Predictions of a model fitted to DFT:

* (101) C12H18O4 surface (space group Cc): ML-r2SCAN+rVV10 ionization potential 5.6 eV
* (100) Sr3SbN3 surface (space group P2): ML-r2SCAN ionization potential 2.8 eV
* (10-10) rubidium magnesium chloride surface (space group P63/mmc): ML-r2SCAN+rVV10 ionization potential 6.6 eV
* C11H8BrNO3 (space group P-1), (011) surface: ML-r2SCAN+rVV10 ionization potential 5.8 eV
* (2-1-12) RbSbTeO6 surface (space group P312): ML-r2SCAN ionization potential 6.6 eV
* (001) TlGaI4 surface (space group Pnma): ML-r2SCAN ionization potential 6.7 eV
* (011) BaZn2As2 surface (space group P-1): ML-r2SCAN+rVV10 ionization potential 3.7 eV
* (010) Fr2HfAs2 surface (space group Ibam): ML-r2SCAN ionization potential 2.4 eV
* (10-2) C12H15NO4S surface (space group P-1): ML-r2SCAN+rVV10 ionization potential 5.6 eV
* (012) ZnHPIrO6 surface (space group P21): ML-r2SCAN+rVV10 ionization potential 6.2 eV
* (02-21) Mg3H4O surface (space group P3m1): ML-r2SCAN+rVV10 ionization potential 5.7 eV
* CdAl2Ge2O8 (space group Cmce), (120) surface: ML-r2SCAN ionization potential 7.1 eV